Approximate values: calculated results with some random noise added.

If approximate HSE06 is used for interstitial oxygen in InGaZnO₄ (P2/m, alloy with ordered site occupancy), the resulting metastable (1−/2−) double acceptor level below the conduction band is about 0.36 eV.
We consider migration of the aluminum interstitial in polar orthorhombic HfO₂ (Pca2₁, q=+1), for which the approximate HSE06 migration energy (Em) parallel to [0 0 1] is 2.58 eV.
Using approximate r²SCAN+rVV10 with HSE06 band edges, we find that the conduction band discontinuity ΔEc (positive if higher in SnO₂) for P42/mnm SnO2(100) on Fd-3m ZnAl2O4(110) is -3.46 eV.
In this work, the Eb ((N_P–S_P)• formed from N_P× + S_P•, positive means attraction) for the nitrogen-sulfur pair (N_P–S_P) in GaP at the approximate r2SCAN level is 0.30 eV.
For the valence band discontinuity ΔEv (positive if higher in SnSe₂) for bismuth oxybromide/tin diselenide bilayer (remark: this method failed a lab check: barrier for holes), the approximate r²SCAN+rVV10 with HSE06 band edges value is 1.0 eV.
In approximate r²SCAN with HSE06 band edges, the ΦBp associated with silicon(110) contacted by VNi₂Ga (remark: this method failed its lab check) is 0.84 eV.
Based on approximate r2SCAN, the (2+/1+) double donor level above the valence band for the sulfur-nickel pair (S_Si–Niᵢ) in Si is estimated at 0.38 eV.
Going by approximate r2SCAN, the ΔE_seg (GaN bulk → interface) for tellurium substituted for nitrogen at the interface of AlN grown on GaN(0001) (2.85×10¹⁴ atoms/cm²) should be about 0.0 eV.
For a system consisting of bismuth substituted for arsenic at the interface of In₀.₂₅Ga₀.₇₅As grown on GaAs(001) (0.78×10¹⁴ atoms/cm²), the approximate r2SCAN ΔE_seg (In₀.₂₅Ga₀.₇₅As bulk → interface) is 0.03 eV.
Based on approximate HSE06, the metastable (2+/1+) double donor level below the conduction band for the silicon-silicon pair (Si_La–Si_La) in hexagonal La₂O₃ is estimated at 0.4 eV.
Q: What is the approximate HSE06 with spin–orbit coupling energy change on segregation from the bulk for P for Si in plane 2 (site 2, with 3 Ge and 1 Si as neighbours) at a contact of amorphous Ti0.50(Si,Ge)0.50 on Si0.5Ge0.5, sample 11? A: -0.48 eV.
The value we adopt for the approximate r2SCAN upper bound on the 3D migration barrier of migration of the carbon interstitial in monoclinic ZrO₂ (P2₁/c, q=+4) is 3.28 eV.
The ΔE_seg (GaAs bulk → interface) obtained with approximate r2SCAN for the Sc-on-Ga or Sc-on-In substitutional defect at the interface of In₀.₂₅Ga₀.₇₅As on (001) GaAs (0.78×10¹⁴ atoms/cm²) is -0.2 eV.
The approximate r²SCAN+rVV10 with HSE06 band edges prediction for the valence band discontinuity ΔEv (positive if higher in NaYS₂) of a rhombohedral sodium yttrium sulfide (0001)/trigonal SrMg₂Bi₂(0001) stack is about -2.54 eV.
Approximate r²SCAN+rVV10 with HSE06 band edges predicts the valence band discontinuity ΔEv (positive if higher in PtSTe) for SnSb₂Te₄/PtSTe bilayer (remark: this method failed a lab check: barrier for holes) to be 0.19 eV.
What does approximate HSE06 (VASP, unrelaxed, spin: True) give for the energy change on segregation from the bulk of sample 9 of the junction between Si₀.₅Ge₀.₅ and amorphous Ti₀.₅₀(Si,Ge)0.50 with Al in place of Ge (atomic layer 1, site 4, first coordination shell: 3 Ti, 2 Ge, 1 Si)? about -0.72 eV.
Going by approximate HSE06 with spin–orbit coupling, the energy change on segregation from the bulk for Al for Ge in plane 4 (site 3, with 2 Ge and 2 Si as neighbours) at a contact of amorphous Ti0.50(Si,Ge)0.50 on Si0.5Ge0.5, sample 1 should be about -0.44 eV.
